Calculated results with some random noise added

* alpha-quartz SiO2 in P3221, C on Si's site next to S on O's site: approximate HSE (remark: C_Si–S_O can rearrange into a lower defect) complex binding energy for C_Si[0] + S_O[0] + e⁻ → (C_Si–S_O)[1-] (positive means attraction) 1.25 eV
* wurtzite AlN in P63mc, #186, substitutional oxygen on the nitrogen site neighboring substitutional scandium on the aluminum site: approximate HSE complex binding energy for E_F at midgap (positive means attraction) 0.6 eV
* HfO2 in Pca21, Mg on Hf's site next to Ta on Hf's site: approximate HSE (remark: the host may rearrange around Mg_Hf–Ta_Hf(+2); a lower state of Mg_Hf–Ta_Hf(+2) may be missing; the host may rearrange around Mg_Hf(+1)) complex binding energy for Mg_Hf[1+] + Ta_Hf[1+] → (Mg_Hf–Ta_Hf)[2+] (positive means attraction) 0.82 eV
* MgO in Fm-3m, #225, interstitial cobalt diffusion, rock-salt, neutral charge state, unpaired electrons: 1: approximate r²SCAN three-dimensional migration energy 0.22 eV
* HfZrO4 in Pc, C on O's site next to Sr on Hf's site, an ordered alloy: approximate HSE (4-/3-) transition level above the valence band 4.35 eV
* BeO in P63mc, #186, interstitial vanadium diffusion, wurtzite, 2+ charge state, unpaired electrons: 3: approximate HSE E_m in the (0 0 1) plane 1.64 eV
* rhombohedral LaAlO3 in R-3c, #167, substitutional fluorine on the oxygen site neighboring a missing oxygen atom: approximate HSE complex binding energy for F_O[1+] + V_O[0] → (F_O–V_O)[1+] (positive means attraction) -0.23 eV
* SnO in P4/nmm, #129, interstitial vanadium diffusion, tetragonal, 3+ charge state: approximate r²SCAN (remark: The search reached its limit of time before it had tried every likely hop, so a lower path is likelier than usual; r2SCAN's barrier changed by +0.93 eV from the smaller supercell to the larger, so it may not be converged in the cell's size; The lowest form's or the saddle's largest moves, in the smaller cell and then in HSE06, add up to over 0.8 Å, so HSE06's value is less sure) E_m in the (0 0 1) plane 2.39 eV
* beta-Ga2O3 in C2/m, #12, substitutional hafnium on the gallium site neighboring substitutional tin on the gallium site: approximate HSE complex binding energy for Fermi level at the host's own trapped hole's level (positive means attraction) -0.24 eV
* 4H-SiC, substitutional boron on the carbon site neighboring substitutional vanadium on the silicon site: approximate HSE (remark: at or just beyond a band edge in HSE06) (0/1+) donor level above the valence band 0.15 eV
* cubic diamond (C), substitutional aluminum dopant neighboring a substitutional boron dopant: approximate HSE complex binding energy for E_F at the VBM (positive means attraction) 2.05 eV
* diamond-cubic Ge in Fd-3m, Si on Ge's site next to interstitial Li: approximate HSE complex binding energy for E_F at the VBM (positive means attraction) -0.15 eV